Estimates, from a fitted model

For each compound: ML-estimated bulk modulus [GPa]; ML-estimated formation enthalpy [eV/atom]; ML-estimated fusion temperature [K]; ML-estimated highest optical phonon frequency [THz]
K$_{2}$PtO$_{3}$, 68 -1.26 1187 17.9
cubic Mn$_{0.97}$Fe$_{0.03}$ (P4$_{1}$32, cubic), 120 -0.06 1464 9.66
Ag2RuSeNClO4, 40 -0.54 777 32.8
Rb2HgSe2, 18 -0.97 897 6.07
Nb$_{0.8}$Ti$_{0.2}$FeAs, 180 -0.54 1756 10.2
Co2O3 (Ia-3), 240 -1.28 1805 20.8
Ga$_{0.89}$B$_{1.8}$Si$_{0.2}$, 140 0.02 1247 28.0
tetragonal CaCoGe$_{3}$ (I4mm, tetragonal), 80 -0.42 1118 8.48
ordered Cs$_{0.5}$Li$_{0.5}$Cl, 19 -2.22 776 8.21
Li2Si0.9Ge0.1O3, 76 -2.80 1458 30.2
Be$_{0.06}$Zn$_{0.94}$Te, 52 -0.59 1436 10.1
YbN0.15C5.85, 140 -0.11 2121 48.4
BaCe0.89La0.11O2.925, 100 -3.51 2148 17.2
SrNd$_{2}$In$_{4}$Se$_{7}$S$_{3}$, 53 -1.35 1280 8.58
cubic Ca(BrO$_{3}$)$_{2}$ (Pa$\bar{3}$, cubic), 32 -0.78 750 26.0